Q: What does ML-r2SCAN give for amorphous SiO2/HfO2 with an oxide layer of 50% B and 50% Ho (remark: a learned potential made the glass; this method failed a lab check; the HfO2 is largely crystalline)?
A: The change in threshold voltage is -0.237 V.

Q: What does ML-r2SCAN give for amorphous SiO2/HfO2 with an oxide layer of 75% Eu and 25% Th (remark: a learned potential made the glass; this method failed a lab check; the HfO2 is largely crystalline)?
A: The change in threshold voltage is -0.398 V.

Q: What does ML-r2SCAN give for SiO2/HfO2 (amorphous, dipole layer: Th oxide) (remark: a learned potential made the glass; this method failed a lab check; the HfO2 is largely crystalline)?
A: The change in threshold voltage is -0.413 V.

Q: What does ML-r2SCAN give for an amorphous SiO2–HfO2 dielectric stack incorporating a layer of Sn–Ac–O with cation fractions of 75% Sn and 25% Ac (remark: a learned potential made the glass; this method failed a lab check; the HfO2 is largely crystalline)?
A: The change in threshold voltage is -0.219 V.

Task: estimate the ML-r2SCAN result for amorphous SiO2/HfO2 with an oxide layer of 50% La and 50% V (remark: a learned potential made the glass; this method failed a lab check; the HfO2 is largely crystalline).
Answer: change in threshold voltage -0.386 V

Task: estimate the ML-r2SCAN result for an amorphous SiO2–HfO2 dielectric stack incorporating a layer of P–Te–O with cation fractions of 50% P and 50% Te (remark: a learned potential made the glass; this method failed a lab check; the HfO2 is largely crystalline).
Answer: change in threshold voltage -0.854 V

Task: estimate the ML-r2SCAN result for the amorphous SiO2/HfO2 interface with 10.9×10¹⁴ cations per cm² (50% Ta, 50% Zr) added as an oxide layer (remark: a learned potential made the glass; this method failed a lab check; the HfO2 is largely crystalline).
Answer: change in threshold voltage -0.115 V

Task: estimate the ML-r2SCAN result for an amorphous SiO2–HfO2 dielectric stack incorporating a layer of Gd–Ti–O with cation fractions of 50% Gd and 50% Ti (remark: a learned potential made the glass; this method failed a lab check; the HfO2 is largely crystalline).
Answer: change in threshold voltage -0.221 V

Q: What does ML-r2SCAN give for an amorphous SiO2–HfO2 dielectric stack incorporating a layer of Ge–Ra–O with cation fractions of 50% Ge and 50% Ra (remark: a learned potential made the glass; this method failed a lab check; the HfO2 is largely crystalline)?
A: The change in threshold voltage is -0.783 V.

Q: What does ML-r2SCAN give for an amorphous SiO2–HfO2 dielectric stack incorporating a layer of Sc–Lu–O with cation fractions of 50% Sc and 50% Lu (remark: a learned potential made the glass; this method failed a lab check; the HfO2 is largely crystalline)?
A: The change in threshold voltage is -0.183 V.

Task: estimate the ML-r2SCAN result for amorphous SiO2/HfO2 with an oxide layer of 75% Y and 25% Tc (remark: a learned potential made the glass; this method failed a lab check; the HfO2 is largely crystalline).
Answer: change in threshold voltage -0.362 V

Task: estimate the ML-r2SCAN result for an amorphous SiO2–HfO2 dielectric stack incorporating a layer of Na–W–O with cation fractions of 75% Na and 25% W (remark: a learned potential made the glass; this method failed a lab check; the HfO2 is largely crystalline).
Answer: change in threshold voltage -1.351 V